Rough figures, taken from calculations and perturbed at random

Task: estimate the approximate HSE06 result for the complex formed by a native O interstitial and Ti on the Hf site in ferroelectric orthorhombic HfO2 (remark: the host may rearrange around O_i(+2)).
Answer: Eb (Ti_Hf⁰ + O_i²⁺ → (Ti_Hf–O_i)²⁺, positive = bound) 0.4 eV